At the ML-r²SCAN+rVV10 level, amorphous Si13Te65S22 (remark: a learned potential made the glass) shows a Young's modulus of elasticity of 17 GPa.
According to ML-DFT (r2SCAN), a PtSn/CdS(0001) Schottky contact has an interface energy of 0.9 J/m^2.
At the ML-r²SCAN+rVV10 level, amorphous 66SnO2-34SrO (mol%) (remark: a learned potential made the glass) shows a Young's modulus of elasticity of 89 GPa.
According to ML-r²SCAN+rVV10, amorphous Sb71S20Te9 (remark: a learned potential made the glass) has an E_form of 0.0 eV/atom.
At the ML-GW (G0W0@r²SCAN) level, TeSO4 (Cc) shows a predicted E_g of 5.1 eV.
At the ML-r²SCAN+rVV10 with HSE06 band edges level, the FeAl3Si2(110) [Pbcn]/RbHgF3(110) [Pm-3m] interface (remark: this method failed a lab check) shows an electron barrier height of 0.1 eV.
At the ML model of the study of a defect (r²SCAN, against HSE06's band edges) level, a F dopant on a S site (F_S) in Li2Ba3Cu2MgGe2SiS12 (P1) (remark: further charges may be stable) shows a defect formation energy for a midgap Fermi level, minimized over the allowed atomic chemical potentials of 1.6 eV.
According to ML-DFT (r2SCAN), amorphous B48Fe41Al11 (remark: a learned potential made the glass) has a gravimetric density of 5.8 g/cm3.
According to ML-r²SCAN with HSE06 band edges, a C dopant on a N site (C_N) in Ca6N3IBr2 (P-3m1) (in the growth limit that most favours this defect) (remark: further charges may be stable) has a formation energy with the Fermi level at midgap of 2.4 eV.
According to ML-r²SCAN+U and HSE06, mercury titanium oxide (Hg2Ti3O8) (C2/c) has a total (electronic + ionic) dielectric constant of 37.
At the ML-r²SCAN with HSE06 band edges level, a Mn dopant on an Al site (Mn_Al) in gallium aluminum oxide (GaAlO3) (R32) (in the growth limit that most favours this defect) (remark: further charges may be stable) shows a formation energy with the Fermi level at midgap of 0.4 eV.
According to ML-r²SCAN+rVV10, the W(100)/1L-PdS2 junction has an unrelaxed work of separation W_sep of 6.2 J/m^2.
At the ML-r²SCAN+rVV10 level, amorphous Hf60Zr40 oxynitride with 41% N (remark: a learned potential made the glass) shows a Young's modulus of elasticity of 158 GPa.
According to ML-DFT (r2SCAN), the (100) facet of Si2SnO6 (Pbcn) has a surface energy of 1.4 J/m^2.
According to ML-DFT (r2SCAN), Zr4Nb3BN7 (Pm) has a predicted E_g of 0.0 eV.
At the ML-r²SCAN+rVV10 level, amorphous 66SrO-19GeO2-15SiO2 (mol%) (remark: a learned potential made the glass) shows a gravimetric density of 4.3 g/cm3.
According to an ML model of the study of adsorption in HSE06 (starting from r²SCAN's structures), the (101) facet of Mg-Pd-Pb compound Mg14PdPb (P4/mmm) has a ΔE_O* (HSE06) of -2.0 eV.
According to ML-r²SCAN+rVV10, amorphous 51Ta2O5-49Bi2O3 (mol%) (remark: a learned potential made the glass) has an E_form of -2.4 eV/atom.
At the ML-DFT (r2SCAN) level, the (10-1) facet of potassium strontium tantalum oxide (K3Sr2TaO6) (P-1) shows a VBM depth below vacuum of 3.1 eV.
At the ML-DFT (r2SCAN) level, barium zinc fluoride (BaZnF5) (Immm) (remark: without LO-TO splitting) shows a highest-frequency Γ mode without LO–TO splitting of 523 cm⁻¹.
According to ML-r²SCAN+rVV10, amorphous 73La2O3-27In2O3 (mol%) (remark: a learned potential made the glass) has a gravimetric density of 6.3 g/cm3.
At the ML-r²SCAN+rVV10 level, the Pt3Sn(111)/1L-BiOCl junction shows an unrelaxed work of separation W_sep of 0.3 J/m^2.
At the ML-r²SCAN with HSE06 band edges level, a La dopant on a Ca site (La_Ca) in calcium aluminum oxide (CaAl2O4) (P21/m) (in the growth limit that most favours this defect) (remark: further charges may be stable) shows a formation energy with the Fermi level at midgap of -0.1 eV.
According to ML-hybrid DFT (HSE06), a Sr dopant on a Nd site (Sr_Nd) in NdGaTeS6 (P-31c) (remark: further charges may be stable; 4f levels left out) has a (+/0) charge transition level above the VBM of 0.3 eV.